Rough figures, taken from calculations and perturbed at random

Q: What does approximate HSE06 give for a complex of La replacing a Hf atom and Lu at a Hf site in monoclinic HfO2?
A: The fixed-charge binding energy for La_Hf(-1) + Lu_Hf(-1) → La_Hf–Lu_Hf(-2) is -0.68 eV.